amorphous Ga14S62Se24 was studied in ML-r²SCAN+rVV10 (remark: a learned potential made the glass), where its Young's modulus equals 15.1 GPa.
Within ML-HSE06, CuAl₂(P₂O₇)₂ (P2₁/c) is found to have a predicted band gap of 4.25 eV.
the interface of Zn₀.₆₈₇₅Cd₀.₃₁₂₅Se with Hg₀.₁₂₅Zn₀.₈₇₅Se grown on Zn₀.₈₇₅Cd₀.₁₂₅Se(001) was studied in ML-HSE06 + spin-orbit coupling (remark: this method failed a lab check), where its valence band offset Ev(Zn₀.₆₈₇₅Cd₀.₃₁₂₅Se) − Ev(Hg₀.₁₂₅Zn₀.₈₇₅Se) equals -0.06 eV.
Within ML-r²SCANh, CaMgZnO₃ (R-3) (remark: without LO-TO splitting) is found to have a maximum zone-center phonon frequency (no LO-TO splitting) of 612 cm⁻¹.
YSF (R-3m) was studied in ML-r2SCAN, where its ε∞ (r2SCAN) equals 4.56.
Within ML-r²SCAN with hybrid band edges, the interface between Dy₀.₈Al₀.₂O₁.₀₉N₀.₂₇ and InGaAs₂ (remark: a learned potential made the glass; this method failed a lab check; 4f levels left out) is found to have an electron tunneling barrier of 2.34 eV.
Within an ML model of a dielectric-dependent hybrid + spin-orbit coupling, the interface of NaSbO₃ with SrZrO₃ grown on KTaO₃(001) (remark: this method failed a lab check) is found to have a valence band offset Ev(NaSbO₃) − Ev(SrZrO₃) of -0.21 eV.
Within ML-r2SCAN, amorphous S82Y10Ga8 oxide (remark: a learned potential made the glass) is found to have a static relative permittivity εr of 6.18.
Within ML-r²SCAN+rVV10 with HSE06 band edges, Ni(001) on ZnO(10−10) (wurtzite structure) is found to have an electron Schottky barrier of 0.25 eV.
The (10-10) surface of ZrNiC (P-62m) was studied in ML-RPBE, where its *OH adsorption energy ΔE from RPBE equals -1.73 eV.
NiAl(110) on LiTaO3(11−20) (lithium niobate structure) was studied in ML-r²SCAN+rVV10 with HSE06 band edges, where its electron Schottky barrier equals 1.14 eV.
the tetragonal SrTiN₂(001)/cubic Lu₂Ti₂O₇(110) interface was studied in ML-r²SCAN+rVV10 with HSE06 band edges, where its valence band offset Ev(SrTiN₂) − Ev(Lu₂Ti₂O₇) equals 2.57 eV.
Within ML-r²SCAN+rVV10, KIn₃SnP₄ (C2) is found to have an isotropic average of the lattice thermal conductivity tensor at 300 K without isotopic disorder (phonon Boltzmann equation, r2SCAN meta-GGA) of 3.03 W/m·K.
Within ML-r2SCAN, ErAgW₂O₈ (C2/m) (remark: without LO-TO splitting) is found to have a maximum zone-center phonon frequency (no LO-TO splitting) of 935 cm⁻¹.
The (10-1) surface of Ca3Pd2Au4 (C2/m) was studied in ML-r2SCAN, where its specific surface energy equals 0.83 J/m2.
Within an ML model of the study of a defect (r²SCAN+rVV10, against HSE06's band edges), P on S's site in LiZn8Be6AlS16 (P1) (remark: further charges may be stable) is found to have a ΔHf of the defect at EF = E_VBM + Eg/2 in its most favorable growth limit of 0.60 eV.